Surrogate-model predictions for known or invented materials.

ML-r2SCAN+rVV10 predicts that the H_O + O_H antisite pair in C₁₃H₁₈N₂O (P2₁, #4) (charge: 0) has an energy to exchange two nearby atoms of 1.6 eV.
ML-DFT (r2SCAN) predicts that the Ir_In + In_Ir antisite pair in PaIn₂₂Ir₁₅Pt₂ (I4mm, #107) (charge: 0) has an energy to exchange two nearby atoms of 2.1 eV.
ML-DFT (r2SCAN) gives the Cu_Ge + Ge_Cu antisite pair in Ba₃Cu₂Ge₂ (P4/mmm, #123) (charge: 0) an energy to exchange two nearby atoms of 0.7 eV.
ML-DFT (r2SCAN) gives the Ba_Sr + Sr_Ba antisite pair in BaSr₂AlO₄F (I4/mcm, #140) (charge: 0) an energy to exchange two nearby atoms of 0.9 eV.
ML-DFT (r2SCAN) predicts that the Zr_Te + Te_Zr antisite pair in Zr₄CTe₅ (C2/m, #12) (charge: 0) has an energy to exchange two nearby atoms of 5.1 eV.
ML-DFT (r2SCAN) gives Ba and Cd on each other's sites in BaCdTa2O7 (Immm) (charge: 0) an energy to exchange two nearby atoms of 1.9 eV.
ML-DFT (r2SCAN) gives the Rh_Ru + Ru_Rh antisite pair in ScRuRhSi (F4̄3m, #216) (charge: 0) an energy to exchange two nearby atoms of 0.0 eV.
ML-DFT (r2SCAN) predicts that the O_La + La_O antisite pair in La₂Th₂O₇ (R3̄m, #166) (charge: 0) has an energy to exchange two nearby atoms of 8.1 eV.
ML-r2SCAN+rVV10 predicts that the Hg_Ra + Ra_Hg antisite pair in FrRaHgSb (F4̄3m, #216) (charge: 0) has an energy to exchange two nearby atoms of 1.3 eV.
ML-DFT (r2SCAN) predicts that the Sr_Pb + Pb_Sr antisite pair in strontium orthoplumbate (I4/mmm, #139) (charge: 0) has an energy to exchange two nearby atoms of 2.8 eV.
ML-DFT (r2SCAN) predicts that the Ba_Sc + Sc_Ba antisite pair in BaSc₂Ti₃O₁₀ (P2₁/m, #11) (charge: 0) has an energy to exchange two nearby atoms of 3.3 eV.
ML-r2SCAN+rVV10 predicts that the Cd_Mg + Mg_Cd antisite pair in ordered Cd₀.₅Mg₀.₅Se (I4̄2d, #122) (charge: 0) has an energy to exchange two nearby atoms of 0.1 eV.
ML-DFT (r2SCAN) gives the Be_Sn + Sn_Be antisite pair in BeAl₂SnN₄ (I4̄2m, #121) (charge: 0) an energy to exchange two nearby atoms of 1.4 eV.
ML-DFT (r2SCAN) predicts that In and Ga on each other's sites in AlIn2GaP4 (P-3) (charge: 0) has an energy to exchange two nearby atoms of -0.1 eV.
ML-DFT (r2SCAN) predicts that the Pd_Ti + Ti_Pd antisite pair in TiPd₃ (I4/mmm, #139) (charge: 0) has an energy to exchange two nearby atoms of 1.4 eV.
ML-DFT (r2SCAN) predicts that Al and Sc on each other's sites in Sc2AlN (R3m) (charge: 0) has an energy to exchange two nearby atoms of 2.5 eV.
ML-DFT (r2SCAN) gives the Fe_Ta + Ta_Fe antisite pair in TaFeP (P4/m, #83) (charge: 0) an energy to exchange two nearby atoms of 2.5 eV.
ML-DFT (r2SCAN) gives the Zr_Pd + Pd_Zr antisite pair in Zr₃PdGa₃ (C2/m, #12) (charge: 0) an energy to exchange two nearby atoms of 1.7 eV.
ML-DFT (r2SCAN) gives Sr and Mg on each other's sites in BaSr2Mg4CN6 (P21/m) (charge: 0) an energy to exchange two nearby atoms of 1.9 eV.
ML-DFT (r2SCAN) gives paired B-on-Sm and Sm-on-B antisites in SmCu2BS4 (I-4) (charge: 0) an energy to exchange two nearby atoms of 3.7 eV.
ML-DFT (r2SCAN) gives the Au_Sc + Sc_Au antisite pair in CaZr₂ScAuSe₃S₃ (P2₁/m, #11) (charge: 0) an energy to exchange two nearby atoms of 1.9 eV.
ML-DFT (r2SCAN) predicts that the Fe_Sn + Sn_Fe antisite pair in FeCoSn₂ (P2/m, #10) (charge: 0) has an energy to exchange two nearby atoms of 1.7 eV.
ML-r2SCAN+rVV10 predicts that In and Se on each other's sites in InSe (R3m) (charge: 0) has an energy to exchange two nearby atoms of 4.2 eV.
ML-DFT (r2SCAN) predicts that the Ir_Lu + Lu_Ir antisite pair in LuMg₂Ir (Cmcm, #63) (charge: 0) has an energy to exchange two nearby atoms of 3.7 eV.